A fitted model's guesses for materials that may not exist (not calculations)

ML-r2SCAN meta-GGA predicts that monoclinic palladium(II) disulfate in P21/c, no. 14 (absolute temperature 300 K) has a lattice thermal conductivity without isotope scattering of 1.64 W m-1 K-1. ML-r2SCAN meta-GGA predicts that orthorhombic MgBeMo2N4 in Aea2, no. 41 has a directionally averaged lattice thermal conductivity κ_l at 300 K for a monoisotopic composition (Peierls–Boltzmann equation, r2SCAN) of 40 W m-1 K-1. ML-r2SCAN meta-GGA gives Ba2Ti4O9Cl2 in Ima2 (at 300 K) a lattice thermal conductivity without isotope scattering of 2.16 W m-1 K-1. ML-r2SCAN+U+rVV10 gives K2MnSnCl6 in P-1 (at 300 K) a lattice thermal conductivity without isotope scattering of 0.53 W m-1 K-1. ML-r2SCAN meta-GGA predicts that tetragonal ordered Sn0.25Ge0.5Si0.25 in I-42d, no. 122 has a directionally averaged lattice thermal conductivity κ_l at 300 K for a monoisotopic composition (Peierls–Boltzmann equation, r2SCAN) of 34 W m-1 K-1. ML-r2SCAN+U gives monoclinic K4Cu5Ag6F20 in C2, no. 5 (absolute temperature 300 K) a lattice thermal conductivity without isotope scattering of 0.59 W m-1 K-1. ML-r2SCAN meta-GGA gives hexagonal CaAs2O6 in P63/mcm, no. 193 (temperature: 300) a directionally averaged lattice thermal conductivity κ_l at 300 K for a monoisotopic composition (Peierls–Boltzmann equation, r2SCAN) of 18.9 W m-1 K-1. ML-r2SCAN meta-GGA predicts that trigonal PrH9C15N4O10 in P3, no. 143 (absolute temperature 300 K) has a lattice thermal conductivity without isotope scattering of 1.36 W m-1 K-1.